Estimated by a model fitted to DFT

Compound & Method & Remark & Result \\
\hline
Cu$_3$Au(111) [Pm$\bar{3}$m]/MoSi$_2$(110) [I4/mmm] stack & ML-predicted r2SCAN+rVV10 & - & ideal work of separation (W$_{sep}$) 3.2 J m-2 \\
WC(10$\bar{1}$0) [P$\bar{6}$m2]/Ba$_3$MgNb$_2$O$_9$(01$\bar{1}$1) [P$\bar{3}$m1] stack & ML-predicted r2SCAN+rVV10 & this method failed a lab check: work of separation & ideal work of separation (W$_{sep}$) 1.4 J m-2 \\
P-4m2 InGaAs2(100) [zincblende (110)] on Pnma SrGd2O4(001) & ML-predicted r2SCAN+rVV10 & - & ideal work of separation (W$_{sep}$) 0.6 J m-2 \\
NiSb$_2$(101) [Pnnm]/ZrW$_2$(111) [Fd$\bar{3}$m] stack & ML-predicted r2SCAN+rVV10 & - & ideal work of separation (W$_{sep}$) 3.2 J m-2 \\
LiCl(100) [Fm$\bar{3}$m]/Sr$_4$As$_2$O(001) [I4/mmm] stack & ML-predicted r2SCAN+rVV10 & - & ideal work of separation (W$_{sep}$) 0.5 J m-2 \\
Pt$_2$Ge(10$\bar{1}$0) [P$\bar{6}$2m]/PdGa(100) [P2$_1$3] stack & ML-predicted r2SCAN+rVV10 & - & ideal work of separation (W$_{sep}$) 2.8 J m-2 \\
NbIr$_3$(110) [Pm$\bar{3}$m]/Au(110) [Fm$\bar{3}$m] stack & ML-predicted r2SCAN+rVV10 & - & ideal work of separation (W$_{sep}$) 3.5 J m-2 \\
interface between Zr(0001) and β-NaFeO2-type LiGaO$_2$(010) & ML-predicted r2SCAN+rVV10 & this method failed a lab check: a work of adhesion's change between two substrates & separation work 3.4 J m-2 \\
NbGa$_3$(112) [I4/mmm]/CoSi$_2$(110) [Fm$\bar{3}$m] stack & ML-predicted r2SCAN+rVV10 & - & ideal work of separation (W$_{sep}$) 2.8 J m-2 \\
Pm-3m ScAl3(100) on Pm-3m CsAu(110) & ML-predicted r2SCAN+rVV10 & this method failed a lab check: work of separation & ideal work of separation (W$_{sep}$) 1.3 J m-2 \\
LuMg(110) [Pm$\bar{3}$m]/BaCu$_2$S$_2$(001) [Pnma] stack & ML-predicted r2SCAN+rVV10 & this method failed a lab check: work of separation & ideal work of separation (W$_{sep}$) 2.8 J m-2 \\
CuAu$_3$(110) [Pm$\bar{3}$m]/V$_3$Si(100) [Pm$\bar{3}$n] stack & ML-predicted r2SCAN+rVV10 & - & ideal work of separation (W$_{sep}$) 3.6 J m-2 \\
NdHg(111) [Pm$\bar{3}$m]/ZrTe(10$\bar{1}$0) [P$\bar{6}$m2] stack & ML-predicted r2SCAN+rVV10 & - & ideal work of separation (W$_{sep}$) 1.2 J m-2 \\
Pt$_2$Si(112) [I4/mmm]/Pt(110) [Fm$\bar{3}$m] stack & ML-predicted r2SCAN+rVV10 & - & ideal work of separation (W$_{sep}$) 4.2 J m-2 \\
MoGe$_2$(001) [Pnma]/YGe$_3$(001) [Cmcm] stack & ML-predicted r2SCAN+rVV10 & - & ideal work of separation (W$_{sep}$) 2.4 J m-2 \\
Sn(110) [I4$_1$/amd]/TaSb$_2$(001) [C2/m] stack & ML-predicted r2SCAN+rVV10 & - & ideal work of separation (W$_{sep}$) 2.1 J m-2 \\